| formula | theory | remark | result |
|---|---|---|---|
| PbHfO3/Pb0.5Ba0.5SnO3 interface, coherently strained to (001)-oriented KTa0.5Nb0.5O3 | an ML model of a dielectric-dependent hybrid + SOC | this method failed a lab check | valence band discontinuity ΔE_v (positive if higher in PbHfO3) 0.68 eV |
| PbHfO3/BiIn0.25Sc0.75O3 interface, coherently strained to (001)-oriented AgTa0.25Sb0.75O3 | an ML model of a dielectric-dependent hybrid + SOC | this method failed a lab check | valence band discontinuity ΔE_v (positive if higher in PbHfO3) -0.04 eV |
| KSb0.25Ta0.75O3/KTaO3 interface, coherently strained to (001)-oriented LaScO3 | an ML model of a dielectric-dependent hybrid + SOC | this method failed a lab check | valence band discontinuity ΔE_v (positive if higher in KTa0.75Sb0.25O3) -0.17 eV |
| BaSnO3/Na0.5Ag0.5TaO3 on LaScO3(001) | an ML model of a dielectric-dependent hybrid + SOC | this method failed a lab check | valence band discontinuity ΔE_v (positive if higher in BaSnO3) -0.86 eV |
| β-Ga1.5In0.5O3/β-Ga2O3 interface, coherently strained to (−201)-oriented β-Ga2O3 | an ML model of a dielectric-dependent hybrid + SOC | this method failed a lab check | valence band discontinuity ΔE_v (positive if higher in β-In0.5Ga1.5O3) 0.31 eV |
| KTa0.25Sb0.75O3/KTaO3 on SrSn0.25Hf0.75O3(001) | an ML model of a dielectric-dependent hybrid + SOC | this method failed a lab check | valence band discontinuity ΔE_v (positive if higher in KTa0.25Sb0.75O3) -0.22 eV |
| β-Ga0.75Al1.25O3/β-Ga1.25Al0.75O3 interface, coherently strained to (−201)-oriented β-Al0.5In0.25Ga1.25O3 | an ML model of a dielectric-dependent hybrid + SOC | this method failed a lab check | valence band discontinuity ΔE_v (positive if higher in β-Al1.25Ga0.75O3) -0.17 eV |
| Na0.5K0.5TaO3/Sr0.5Ba0.5TiO3 interface, coherently strained to (001)-oriented PrScO3 | an ML model of a dielectric-dependent hybrid + SOC | this method failed a lab check | valence band discontinuity ΔE_v (positive if higher in K0.5Na0.5TaO3) -0.35 eV |
| Sr0.5Ca0.5ZrO3/CaSnO3 on AgTa0.75Nb0.25O3(001) | an ML model of a dielectric-dependent hybrid + SOC | this method failed a lab check | valence band discontinuity ΔE_v (positive if higher in Sr0.5Ca0.5ZrO3) 0.33 eV |
| LaSc0.5Al0.5O3/PbSnO3 interface, coherently strained to (001)-oriented LaScO3 | an ML model of a dielectric-dependent hybrid + SOC | this method failed a lab check | valence band discontinuity ΔE_v (positive if higher in LaAl0.5Sc0.5O3) -0.59 eV |
| Sr0.5Pb0.5Zr0.75Sn0.25O3/LaScO3 interface, coherently strained to (001)-oriented La0.5Bi0.5ScO3 | an ML model of a dielectric-dependent hybrid + SOC | this method failed a lab check | valence band discontinuity ΔE_v (positive if higher in Sr0.5Pb0.5Zr0.75Sn0.25O3) 0.70 eV |
| BaTi0.5Hf0.5O3/Pb0.5Sr0.5HfO3 interface, coherently strained to (001)-oriented BaHf0.5Ti0.5O3 | an ML model of a dielectric-dependent hybrid + SOC | this method failed a lab check | valence band discontinuity ΔE_v (positive if higher in BaHf0.5Ti0.5O3) -0.81 eV |